# Neural-network predictions

At the ML-r2SCAN+rVV10 level, Ba₅Ca₃LaSb₃P₈ in R3c, no. 161 shows a bulk modulus K of 44.6 GPa.